Output of a DFT surrogate for materials that may not exist (not calculations)

CaLaIr$_4$Ga$_4$ (P$\bar{6}$2m) by ML-r2SCAN → longitudinal sound speed 4.16 km/s
Ra$_4$Sr$_2$La$_3$Ir$_3$O$_{18}$ (Cmcm) by ML-r2SCAN → states at Fermi level with spin-orbit coupling 0.221 per eV per atom
K$_2$CdPu$_3$O$_{12}$ (P$\bar{1}$) by ML-r2SCAN → cohesive energy 4.97 eV/atom
SeF$_4$ (P2$_1$2$_1$2$_1$) by ML-r²SCAN+rVV10 → elastic constant (C44) 7.9 GPa
RbHPO$_3$F (P1), at 300 K by ML-r2SCAN → lattice thermal conductivity in 100 nm grains 0.76 W/(m K)
BaAl$_4$Zn$_2$Ga$_2$O$_{12}$ (P$\bar{1}$) by ML-GW (G0W0 from r²SCAN) → estimated least direct gap 6.09 eV
YbSi$_3$H$_{16}$C$_3$O$_{11}$ (P$\bar{1}$) by ML-r²SCAN+rVV10 → hole density of states mass 16.6 m_e
MnCo$_3$ (Fm$\bar{3}$m) by ML-r2SCAN → interband ε2 (0.5 eV) 33.4